Surrogate-model predictions

Fm-3m hafnium nitride (100) on P4/mmm Ba2Nb5O9(001) by surrogate r²SCAN+rVV10 → work of separation (WoS) 1.71 J/m2